Estimates for ideal, clean interfaces

1. Al(001) on Al-ended Ti2AlN(0001) (211 MAX structure): estimated r2SCAN+rVV10 (remark: this method has passed no lab check, and failed one on pairs that react) work of separation 2.26 J/m²
2. Fm-3m LaBi(100) on R-3 BaSnF6(11-20): estimated r2SCAN+rVV10 (remark: this method failed a lab check: work of separation) work of separation 0.64 J/m²
3. P63/mmc Sm(0001) on P4/ncc Sr3SiO5(101): estimated r2SCAN+rVV10 (remark: this method failed a lab check: work of separation) work of separation 1.67 J/m²
4. C2/m cobalt monogermanide (110) on top of Fm-3m nickel (100): estimated r2SCAN+rVV10 work of separation 3.82 J/m²
5. I4/mmm titanium trialuminide (112) on top of Pm-3m cesium bromide (110): estimated r2SCAN+rVV10 (remark: this method failed a lab check: work of separation) work of separation 0.38 J/m²
6. Pnnm CrB4(101) on Fm-3m ScAs(100): estimated r2SCAN+rVV10 work of separation 2.06 J/m²
7. P63/mmc silver aluminate (10-10) on top of P63/mmc tungsten disulfide (0001): estimated r2SCAN+rVV10 work of separation 0.37 J/m²
8. P42/mnm dititanium nitride (110) on top of P63/mmc vanadium aluminum carbide (0001): estimated r2SCAN+rVV10 work of separation 3.91 J/m²
9. Pm-3m ThRh3 (111) on top of R-3c indium fluoride (01-12): estimated r2SCAN+rVV10 (remark: this method failed a lab check: work of separation) work of separation 1.79 J/m²
10. Pm-3m YMg(100) on Pnma SrRuO3(010): estimated r2SCAN+rVV10 work of separation 5.99 J/m²
11. Pm-3n tungsten (100) on top of Cmcm calcium sulfate (010): estimated r2SCAN+rVV10 (remark: this method failed a lab check: work of separation) work of separation 0.87 J/m²
12. P21/c tantalum oxynitride (11-1) on top of P4/nmm barium hydride bromide (001): estimated r2SCAN+rVV10 work of separation 0.41 J/m²
13. Pm-3m PrCd (100) on top of R-3m PtTe (0001): estimated r2SCAN+rVV10 work of separation 1.94 J/m²
14. Pm-3n Mo3Ga (111) on top of Fd-3m LaNi2 (100): estimated r2SCAN+rVV10 work of separation 3.63 J/m²
15. P4/nmm PaAs2 (001) on top of P6/mmm hafnium diboride (11-20): estimated r2SCAN+rVV10 work of separation 2.15 J/m²
16. P6/mmm YCu5(0001) on I4/mmm TiAl3(101): estimated r2SCAN+rVV10 work of separation 3.27 J/m²
17. Pnma IrSi(011) on P63/mmc Cd(0001): estimated r2SCAN+rVV10 work of separation 1.71 J/m²
18. Ru(0001) on Ga2O3(0001) (corundum structure): estimated r2SCAN+rVV10 (remark: this method failed a lab check: a work of adhesion's change between two substrates) work of separation 1.62 J/m²
19. Pm-3m LiTl(100) on F-43m GaAs(110): estimated r2SCAN+rVV10 (remark: this method failed a lab check: work of separation) work of separation 1.2 J/m²
20. Fddd TiSi2(111) on P63/mmc K3P(0001): estimated r2SCAN+rVV10 (remark: this method failed a lab check: work of separation) work of separation 0.8 J/m²
21. F-43m boron phosphide (110) on top of Pnma dicalcium germanide (100): estimated r2SCAN+rVV10 work of separation 1.11 J/m²
22. Pm-3m TmTl(111) on R3m InSe(0001): estimated r2SCAN+rVV10 (remark: this method failed a lab check: work of separation) work of separation 1.43 J/m²
23. P4/mmm CoPt (001) on top of Fd-3m LuRh2 (111): estimated r2SCAN+rVV10 work of separation 4.1 J/m²
24. P4/mmm MnIr (101) on top of Im-3m molybdenum (110): estimated r2SCAN+rVV10 work of separation 4.74 J/m²